Machine-learned estimates follow: all values approximate what the named method would give, and none is a calculation or measurement. Some random noise has been added.

As for the Ta(110)/YF3(111) boundary decorated with N at a coverage of 0.62 ML (remark: this method failed a lab check: a work of adhesion's change between two substrates), the impurity-modified work of separation with surrogate r²SCAN+rVV10 comes out at about 0.8 J m-2.
Evaluating the separation energy per unit area (after relaxation, impurity kept on the side that minimizes the energy) for the Au(001)/V-terminated VB2(0001) interface with Ti impurities at 1.4e15 cm⁻² (remark: this method has passed no lab check, and failed one on pairs that react) with surrogate r²SCAN+rVV10 gives 4.64 J m-2.
For an interface holding an amount of Ti equivalent to 0.20 ML between Pt(001) and tetragonal zirconia-type HfO2(101) (remark: not checked against measurements), the relaxed work of separation (cost per unit area of detaching the film, with the impurity on the more favourable face) expected from surrogate r2SCAN is 1.38 J m-2.
The surrogate r²SCAN+rVV10 value of the relaxed separation energy per unit area for a layer of Na(110) on a substrate of B-terminated MoB2(0001) with 5.7e14 atoms/cm² of S sandwiched between them (remark: this method has passed no lab check, and failed one on pairs that react) is about 1.2 J m-2.
We report the surrogate r2SCAN relaxed separation work for the W(110)/TaN-terminated Ta2N(10-11) boundary decorated with a sheet density of 1.1e15 S atoms per cm² (remark: not checked against measurements) as 1.43 J m-2.
Evaluating the impurity-modified work of separation for Cu(111) deposited over H at 2/3 monolayer coverage on Mo2N(001) (remark: not checked against measurements) with surrogate r2SCAN gives 1.7 J m-2.
Modelling α-cristobalite-type SiO2(001) coated with Tl(0001), with B impurities at 6.7e14 cm⁻² at the boundary (remark: not checked against measurements) with surrogate r2SCAN, one finds that the relaxed work of separation (impurity left on the energetically preferred surface) is 0.1 J m-2.
Modelling CuAu(101)/YOF(0001) with 7.3e14 S atoms per square centimetre between film and substrate (remark: not checked against measurements) with surrogate r2SCAN, one finds that the relaxed separation work is 0.10 J m-2.
Question: For the Cu3Au(111)/IrO2(101) stack with 3.1e14 atoms/cm² of B between the layers (remark: not checked against measurements), what is the film-substrate work of separation (including relaxation, with the impurity remaining on the surface where it is more stable) in surrogate r2SCAN? Answer: 1.5 J m-2.
Within the surrogate r²SCAN+rVV10 approximation, the work of separation (relaxed, with the impurity staying on whichever surface gives the lower energy) for Ga(010) bonded to CoSi(001) with 6.3 atoms/nm² of F in between (remark: this method has passed no lab check, and failed one on pairs that react) takes the value 1.7 J m-2.
Estimated work of separation (relaxed, with the impurity staying on whichever surface gives the lower energy) for an interface holding 9.2e14 O atoms per square centimetre between Li(110) and Mo2C(111) (remark: not checked against measurements) (surrogate r2SCAN): 0.7 J m-2.
The surrogate r2SCAN functional places the film-substrate work of separation (including relaxation, with the impurity remaining on the surface where it is more stable) for the W(110)-on-LaOBr(001) interface carrying an amount of Ti equivalent to 0.75 ML (remark: not checked against measurements) at 0.52 J m-2.
The short answer is that the surrogate r²SCAN+rVV10 work of adhesion (energy per area to part the interface into relaxed surfaces, leaving the impurity where the energy is lower) for Ru(0001) on V-terminated VB2(0001) with 3.7 atoms of S per square nanometre between them (remark: this method has passed no lab check, and failed one on pairs that react) is 3.0 J m-2.
Within the surrogate r²SCAN+rVV10 approximation, the relaxed separation work for the Ga(010)-on-VN(110) interface carrying 1.7 B atoms per square nanometre (remark: this method has passed no lab check, and failed one on pairs that react) takes the value 2.2 J m-2.
The surrogate r²SCAN+rVV10 impurity-modified work of separation for Pt(001) on Y2Si2O7(110) with 7.6e14 F atoms per square centimetre trapped beneath the film (remark: this method failed a lab check: a work of adhesion's change between two substrates) is about 1.3 J m-2.
